Within ML-r²SCAN, SrMg3(CO3)4 (R32) is found to have an electronic part of the relative permittivity (εel) of 2.64.
Within ML-r²SCAN, CdLi₂SiO₄ (I4̄) is found to have an electronic part of the relative permittivity (εel) of 3.04.
Within ML-HSE06, RaKPO₄ (Pnma) is found to have an electronic part of the relative permittivity (εel) of 2.70.
PbNaN (P6₃mc) was studied in ML-r²SCAN, where its r2SCAN-calculated ε_inf equals 8.8.
Sn₄FeBaO₁₀ (P4/ncc) was studied in ML-HSE06, where its electronic part of the relative permittivity (εel) equals 3.86.
TlBS₃ (P2₁/c) was studied in ML-r²SCAN, where its electronic part of the relative permittivity (εel) equals 5.85.
GeTa₂O₇ (Pnma) was studied in ML-r²SCAN, where its r2SCAN-calculated ε_inf equals 4.37.
Within ML-r2SCAN and r2SCAN+rVV10, Ag3HfF7 (Cm) is found to have an electronic part of the relative permittivity (εel) of 2.91.
Within ML-r²SCAN, WScN₃ (Cmcm) is found to have an electronic part of the relative permittivity (εel) of 9.3.
Within ML-HSE06, BiAl3(GaO3)4 (R32) is found to have an electronic part of the relative permittivity (εel) of 3.96.
Within ML-r²SCAN, Al₇AuF₂₄ (I4/m) is found to have an electronic part of the relative permittivity (εel) of 2.20.
Cd₂TiBa₂C₃N₈ (R3̄m) was studied in ML-HSE06, where its electronic part of the relative permittivity (εel) equals 4.97.